The following values are all machine-learning estimates of the named functional's results, rather than calculations or measurements. Some random noise has been added.

Note on a single O interstitial next to a single Ti interstitial in germanium: neutral-state binding energy with ML-estimated HSE06 is 1.45 eV.
Going by ML-estimated HSE06, the association energy (energy released on pairing, with all species neutral) for Nb occupying one Si site and Pt at an interstitial site on neighbouring sites in SiGe, ordered as zinc blende (the real alloy is random) should be about 2.5 eV.
With ML-estimated HSE06, the neutral-pair binding energy for the Ca_Ge substitutional defect as a nearest neighbour of one Hf atom in an interstitial position in Ge is 2.58 eV.
For Fe at a site normally held by Si and interstitial Ni side by side in SiGe, ordered as zinc blende (the real alloy is random), the pair dissociation energy (energy needed to split the neutral pair into isolated neutral defects) at the ML-estimated HSE06 level of theory is 1.7 eV.
For the binding energy (cost of moving the two defects far apart, all species neutral) for N on a host lattice site next to the Ni_i defect in silicon, the ML-estimated HSE06 value is 1.2 eV.
Property: binding energy (cost of moving the two defects far apart, all species neutral); system: a single Nb interstitial adjacent to one Cu atom in place of a host Ge atom in SiGe, ordered as zinc blende (the real alloy is random); ML-estimated HSE06 value: 2.1 eV.
Method: ML-estimated HSE06; property: total cluster binding energy; structure: a vacancy with one As and one N on neighbouring lattice sites in silicon (remark: all defects neutral); value: about 4.3 eV.
If you need the binding energy (neutral pair relative to its separate neutral parts, positive if bound) for the nearest-neighbour configuration of Mg on a host lattice site and one Be atom in place of a host Si atom in silicon, ML-estimated HSE06 gives about 1.9 eV.
Going by ML-estimated HSE06, the defect binding energy (pair and separate parts all uncharged, positive means bound) for a single F interstitial with the Be_Ge substitutional defect as its nearest neighbour in SiGe should be 1.84 eV.
For a system consisting of Si containing the Ba-on-Si substitution and a single C atom replacing Si as nearest neighbours, the ML-estimated HSE06 neutral-state binding energy is 1.4 eV.
We consider one Sr atom in place of a host Ge atom and an interstitial Fe atom in adjacent positions in the SiGe lattice, for which the ML-estimated HSE06 neutral-pair binding energy (positive when the pair is more stable than its separate neutral parts) is 2.6 eV.
We report the ML-estimated HSE06 sequential binding energy (energy with which the preformed neutral cluster holds one further neutral interstitial) for the Na_i defect attached to a single Mg4V defect in Ge as 1.4 eV.
